Machine-learning estimates, not calculations

Within ML-estimated r²SCAN+rVV10, orthorhombic FeSi2 (110) on rhombohedral LaCuO2 (01-12) is found to have an ideal work of separation (W_sep) of 2.09 J/m2.

Within ML-estimated r²SCAN+rVV10, B2 LiTl (100) on cubic CdTe (110) (remark: this method failed a lab check: work of separation) is found to have an ideal work of separation (W_sep) of 0.91 J/m2.

Within ML-estimated r²SCAN+rVV10, rhombohedral NaInS2 (10-14) on tetragonal SrMoO4 (001) is found to have an ideal work of separation (W_sep) of 0.67 J/m2.

Within ML-estimated r²SCAN+rVV10, R-3m RbLuO2(10-14) on Pnma LaRhO3(001) is found to have an ideal work of separation (W_sep) of 0.92 J/m2.

body-centered cubic V (111) on tetragonal BaNb7O9 (001) was studied in ML-estimated r²SCAN+rVV10, where its ideal work of separation (W_sep) equals 2.62 J/m2.

hexagonal Tc (0001) on hexagonal Pm (0001) was studied in ML-estimated r²SCAN+rVV10, where its ideal work of separation (W_sep) equals 3.5 J/m2.

tetragonal NbTe4 (110) on orthorhombic Ca3SiO (100) was studied in ML-estimated r²SCAN+rVV10 (remark: this method failed a lab check: work of separation), where its ideal work of separation (W_sep) equals 1.49 J/m2.

Fm-3m NiSi2(110) on P-6m2 MoP(10-10) was studied in ML-estimated r²SCAN+rVV10, where its ideal work of separation (W_sep) equals 1.85 J/m2.

orthorhombic LaRhO3 (001) on rhombohedral BiFeO3 (11-20) was studied in ML-estimated r²SCAN+rVV10, where its ideal work of separation (W_sep) equals 3.08 J/m2.

cubic antiperovskite K3OI (100) on orthorhombic TcP3 (100) was studied in ML-estimated r²SCAN+rVV10, where its ideal work of separation (W_sep) equals 0.8 J/m2.

TiSi2 (010) [Cmcm] on orthorhombic Al2TiO5 (011) was studied in ML-estimated r²SCAN+rVV10 (remark: this method failed a lab check: work of separation), where its ideal work of separation (W_sep) equals 1.42 J/m2.

Fddd Ag2SO4(011) on P-43m Cu3TaTe4(110) was studied in ML-estimated r²SCAN+rVV10, where its ideal work of separation (W_sep) equals 0.75 J/m2.